Surrogate-model predictions

At the ML-predicted r2SCAN+rVV10 level, I4/mcm Ta2Ni(110) on P63/mmc MoSe2(0001) (remark: this method failed a lab check: work of separation) shows a work of separation of 1.71 J/m².

According to ML-predicted r2SCAN+rVV10, a film of V (110) (Im-3m) on SrBi2Ta2O9 (100) (Cmc2_1) (remark: this method failed a lab check: work of separation) has a work of separation of 4.55 J/m².

According to ML-predicted r2SCAN+rVV10, a film of WB2 (0001) (P6_3/mmc) on Ir2P (100) (Fm-3m) has a work of separation of 6.81 J/m².

At the ML-predicted r2SCAN+rVV10 level, a film of Pd2Si (10-10) (P-62m) on Al (100) (Fm-3m) shows a work of separation of 2.91 J/m².

According to ML-predicted r2SCAN+rVV10, the Re (0001)/CeO2 (111) interface (remark: this method failed a lab check: a work of adhesion's change between two substrates) has a work of separation of 2.22 J/m².

At the ML-predicted r2SCAN+rVV10 level, a film of SrAg5 (0001) (P6/mmm) on ZnWO4 (110) (P2/c) (remark: this method failed a lab check: work of separation) shows a work of separation of 1.51 J/m².

According to ML-predicted r2SCAN+rVV10, P-3m1 ZrS2(0001) on P63/mmc BaAgSb(0001) has a work of separation of 0.72 J/m².

According to ML-predicted r2SCAN+rVV10, a film of Ni3Sn4 (100) (C2/m) on CaCrO4 (110) (I4_1/amd) (remark: this method failed a lab check: work of separation) has a work of separation of 1.09 J/m².

According to ML-predicted r2SCAN+rVV10, Im-3m Na(111) on R-3m PdCoO2(01-12) has a work of separation of 1.55 J/m².

According to ML-predicted r2SCAN+rVV10, a film of Cu (110) (Fm-3m) on MgAg (100) (Pm-3m) has a work of separation of 2.47 J/m².

At the ML-predicted r2SCAN+rVV10 level, Fm-3m NaCl(110) on Pm-3m Ca3SnO(110) shows a work of separation of 0.65 J/m².

At the ML-predicted r2SCAN+rVV10 level, a film of ThS2 (011) (Pnma) on MgWO4 (110) (P2/c) shows a work of separation of 1.07 J/m².